A fitted model's guesses:

V (110)/LaInO3 (001) stack; ML-r2SCAN+rVV10 with HSE06 band edges; electron Schottky barrier 0.61 eV
monoclinic ScGaO3(001) slab in No. 12; ML-r2SCAN meta-GGA; r2SCAN-calculated fluorine adsorption energy ΔE_F 0.81 eV